# Approximate values from a learned model

Calculations on KRb2ZnBrCl6 (P-1) with ML-r2SCAN+rVV10 yield a CBM effective mass of 4.6 mₑ.